Compound, Symmetry, Case, Method, Remark, Formation energy with Fermi level in mid gap [eV]
Cu2CdGeSe2S2, Fmm2, "nitrogen-for-sulfur substitution (N_S), in the growth that favours it most", ML-r2SCAN with HSE06 band edges, further charges may be stable, 2.62
BaMo2SeO9, P2_1, "selenium vacancy (V_Se), in the growth that favours it most", ML-r2SCAN with HSE06 band edges, further charges may be stable, 4.22